{"formula": "Ba3SnO(110) (Pm-3m) on top of SiO2(10-11) (P3221), lattice match 3", "xc": "ML-r2SCAN+rVV10", "remark": "this method failed a lab check", "ideal work of separation (W_sep) [J/m²]": 2.15}
{"formula": "Imma Zn2SnO4(100) [spinel (110)] on F-43m VFeSb(110)", "xc": "ML-r2SCAN+rVV10 with HSE06 band edges", "band offset VBM(Zn2SnO4) − VBM(VFeSb) [eV]": -2.09}
{"formula": "Ca4Ge2O7H2", "sg": "P21/c", "case": "H vacancy", "xc": "ML-HSE06", "remark": "further charges may be stable", "donor level (+1/0) above Ev [eV]": 2.75}
{"formula": "La3Y2Si5", "sg": "Pnma", "case": "Si and La on each other's sites, charge: 0", "xc": "ML-r2SCAN", "site-exchange energy for two neighboring atoms [eV]": 3.86}